RbEuCr2O8 in #12 by ML-r2SCAN, quasi-harmonic to first order => direction-averaged linear expansion coefficient αL(300 K) computed with the r2SCAN functional 12.9 ppm/°C
TiIr5Si in P4/mmm by ML-r2SCAN meta-GGA => predicted Eg 0.00 eV
junction between In0.3125Ga0.6875P0.4375Sb0.5625 and GaAs1−xPx (x = 0.875) grown on ZnTe(110) by ML-HSE06 with spin–orbit coupling (remark: this method failed a lab check) => band offset VBM(first layer) − VBM(second layer) 0.28 eV
LiMgP in #186 by ML-r2SCAN meta-GGA => E_form -0.82 eV per atom
K (110)/La-terminated X1 oxyorthosilicate-type La2SiO5 (010) interface by ML-r2SCAN+rVV10 with HSE06 band edges => Schottky barrier to the conduction band 1.26 eV
Ag2ScInO4 in #164, iron dopant on a scandium site by ML-r2SCAN with HSE06 band edges (remark: further charges may be stable) => (−/0) thermodynamic transition level above the valence band edge 2.24 eV
CaTe in F-43m, temperature: 300 by ML-r2SCAN+rVV10 => κL (avg., isotopically pure, 300 K, r2SCAN-BTE) 3.19 W/(m K)
Cs2Ba3Be3As3F7 in P-1 by ML-r2SCAN meta-GGA => me* 1.23 m_e